K₃GdSb₂ (P-3m1), C_{Sb}, at the defect's most favorable μ limit by ML-r2SCAN with HSE06 band edges (remark: further charges may be stable) -> formation energy with Fermi level in mid gap 3.24 eV
CsGaP₂ (P-42₁m) by ML-HSE -> predicted band gap 1.97 eV